Estimates, from a fitted model

# ML-estimated linear thermal expansion coefficient [10⁻⁶/K]; ML-estimated volume per atom [Å³/atom]; ML-estimated heat of formation [eV per atom]
Lu4Zn4.75Ru0.25Ge6 is 15.4 18.52 -0.54
BaIn6SO13 is 11.2 13.25 -2.00
RbBi2IO7 is 17.2 16.55 -1.06
germanium carbide (GeC) is 3.4 11.92 0.12
LaAuP1.4Sb0.6 is 13.6 22.2 -0.90
BaLi0.95Cs0.05F2.8O0.1 is 28.1 13.38 -3.76
La4Al2Ga8Ge2O25 is 7.4 12.45 -2.77
Co0.81Zn0.19O is 12.7 9.84 -1.37
CuAl2InS4 is 9.3 20.3 -0.99
Fe0.4Mn0.6 is 14.2 12.17 -0.04
Ca2Eu3Hg2F14 is 17.6 14.86 -3.51
CsDyH2V2SO9 is 16.3 13.95 -2.29
In6As is 21.3 26.9 -0.06
K0.06Ag0.94BO2 is 15.8 11.94 -1.74
Si6P is 4.2 19.44 -0.10
CoRhFeSb is 12.8 14.21 -0.20